Formula, Functional, Shortest distance across the interface [angstrom]
Ta2C(10-10) deposited on c-BN(110), ML-r2SCAN+rVV10, 1.97
TiAl(110) deposited on Pd3B(110), ML-r2SCAN+rVV10, 2.28
Ni3P(101) deposited on Sr3SiO(100), ML-r2SCAN+rVV10, 2.19
SrMg2As2(10-11) deposited on Pb2ZrTiO6(110) [perovskite (100)], ML-r2SCAN+rVV10, 2.07
Fm-3m LaTe(100) on P42/mnm SnO2(110), ML-r2SCAN+rVV10, 2.25
Ta(110) deposited on Rb2Se3(110), ML-r2SCAN+rVV10, 2.52
4H SiC(0001)A deposited on Ag2BaGeS4(100), ML-r2SCAN+rVV10, 2.04
β-W(110) deposited on Ge(110), ML-r2SCAN+rVV10, 2.51
"ThTe(100) deposited on SrH2(001), lattice match 3", ML-r2SCAN+rVV10, 2.17
BaI2(100) deposited on ScAl3(111), ML-r2SCAN+rVV10, 2.86
Pnma Na2S5(110) on Pnma Ca3SiO(110), ML-r2SCAN+rVV10, 2.39
cubic ZnS(110) deposited on HfSe2(0001), ML-r2SCAN+rVV10, 3.45
Ba3SnO(100) deposited on Ca2GeO4(010), ML-r2SCAN+rVV10, 2.46
"Pm-3m CsPbBr3(100) on Fm-3m GeTe(100), fit 2", ML-r2SCAN+rVV10, 3.06
MgB9N(10-11) deposited on MoP(10-11), ML-r2SCAN+rVV10, 1.99
P63/mmc C(0001) on P41212 MgAs4(100), ML-r2SCAN+rVV10, 2.85
Sr(0001) deposited on As(0001), ML-r2SCAN+rVV10, 3.02
Bi2GeO5(110) deposited on BaHI(001), ML-r2SCAN+rVV10, 2.97
YGa2(0001) deposited on ZnO(10-10), ML-r2SCAN+rVV10, 2.22
hexagonal La(0001) deposited on Sr2Ge(100), ML-r2SCAN+rVV10, 3.18
Pnma Ir2Si(010) on Cmmm W5B6(010), ML-r2SCAN+rVV10, 2.05
TaS2(0001) deposited on Gd2Ti2O7(100), ML-r2SCAN+rVV10, 2.18
BaNiF6(10-10) deposited on K2Se(110), ML-r2SCAN+rVV10, 2.42
Sr2PdO3(001) deposited on Li2CN2(213), ML-r2SCAN+rVV10, 1.95